Estimated by a model fitted to DFT

ML-HSE06 gives the Cl-on-N substitution as a nearest neighbour of the Ni_i defect in BN in F-43m a binding energy associated with Cl_N(0) + Ni_i(0) → Cl_N–Ni_i(0) of 2.87 eV.

ML-HSE06 gives Se at an O site beside Li on the Zn site in wurtzite ZnO in P63mc an energy gain upon Li_Zn(-1) + Se_O(+2) → Li_Zn–Se_O(+1) of 1.86 eV.